Estimates for ideal, clean interfaces

With ML-estimated r2SCAN+rVV10, we obtain for P4/mbm V3B2(110) on P42/nmc HgI2(001) (remark: this method failed a lab check: work of separation) an ideal work of separation of 2.35 J/m².